Rough figures, taken from calculations and perturbed at random

| compound | space group | case | method | result |
|---|---|---|---|---|
| 2H-AlN | - | Li_Al-Y_Al pair | approximate HSE06 | binding energy (attraction positive) for Li_Al(-1) + Y_Al(0) → Li_Al–Y_Al(-1) 0.18 eV |
| germanium | - | V_Ge defect and a single In atom replacing Ge side by side | approximate HSE06 | association energy for In_Ge(-1) + v_Ge(0) + h⁺ → In_Ge–v_Ge(0) 1.67 eV |
| zinc-blende BAs | - | Be_B-Be_B pair | approximate HSE06 | energy released by the reaction Be_B(-1) + Be_B(-1) → Be_B–Be_B(-2) -0.21 eV |
| BeO | P63mc | Ga_Be with a neighbouring V_Be in the -1 charge state, wurtzite | approximate HSE06 | migration enthalpy (within the (0 0 1) plane) 1.65 eV |